Machine-learning estimates, not calculations

Formula & Symmetry & System & Functional & Remark & Result \\
\hline
diamond cubic Si & Fd-3m & single S atom replacing Si in the first coordination shell of interstitial Ni & ML-estimated HSE06 & - & complex binding energy, S_Si(0) + Ni_i(0) → S_Si–Ni_i(0) 0.43 eV \\
beta-Si3N4 & - & one P atom in place of a host Si atom next to one Cr atom in an interstitial position & surrogate HSE06 & shallow levels aren't counted & transition level below conduction band (+3/+2) 5.28 eV \\
C & Fd-3m & substitutional Mg on the C sublattice beside Co at a C site & ML-HSE06 & - & charge-conserving binding energy for Co_C(+2) + Mg_C(+1) → Co_C–Mg_C(+3) 4.18 eV \\
TiO2 & - & vacancy-assisted Lu on Ti sites (with V_Ti), q = -5, anatase & surrogate HSE06 & - & migration barrier 2.46 eV \\
wurtzite ZnO & P63mc & Li at an interstitial site directly beside the Li_i defect & estimated HSE06 & - & complex binding energy with E_F at the conduction band's bottom -0.32 eV \\
zinc-blende ZnTe & - & P(i) [+1] & surrogate r2SCAN & - & energy barrier for diffusion (excluding formation) 0.52 eV \\
SnO2 & P42/mnm & Br migration by the interstitial mechanism, rutile, charge +1 & surrogate r2SCAN & - & migration energy 0.49 eV \\
zinc-blende GaAs & - & B on Ga's site next to interstitial Cr & estimated HSE06 & - & pair binding energy for a Fermi level at mid-gap 0.17 eV \\
ZnSe & F-43m & Cu on interstitial sites [+2], zinc-blende & ML-predicted HSE06 & - & kinetic barrier to long-range diffusion 0.36 eV \\
wurtzite BeO & P63mc & Mg at a site normally held by Be paired with a single As atom replacing O at nearest-neighbour distance & ML-HSE06 & shallow levels aren't counted & ε(0/-1) − E_V 3.87 eV \\
α-Al2O3 & - & complex of a Ge_Al substitution and a N atom at an interstitial site & surrogate HSE06 & - & stabilization energy of the pair in Ge_Al(+1) + N_i(-1) → Ge_Al–N_i(0) 0.86 eV \\
zinc-blende AlAs & - & O replacing an As atom beside N at an As site & ML-predicted HSE06 & - & equilibrium binding energy at the valence band's top 0.19 eV \\
rhombohedral LiTaO3 & - & I(i)(+3) & ML-predicted r2SCAN & - & kinetic barrier to long-range diffusion 1.76 eV \\
HfZrO4 & Pc & B_Zr-N_O pair, an ordered alloy & estimated HSE06 & shallow levels aren't counted & +6/+4 level relative to the VBM 1.07 eV \\
2H-AlN & - & O_N-Zr_Al complex & ML-estimated HSE06 & shallow levels aren't counted & ε(+1/0) referenced to the valence band edge 4.26 eV \\
bixbyite Y2O3 & - & nearest-neighbor pair of an extra, interstitial Ni atom and Sr at an Y site & surrogate HSE06 & shallow levels aren't counted & transition level above valence band (+2/+1) 0.95 eV \\